Calculated results with some random noise added

monoclinic HfO2, complex of tin at a hafnium site and a Ti_Hf substitution | approximate HSE06 | pair binding energy (Sn_Hf(0) + Ti_Hf(0) → Sn_Hf–Ti_Hf(0)) 0.65 eV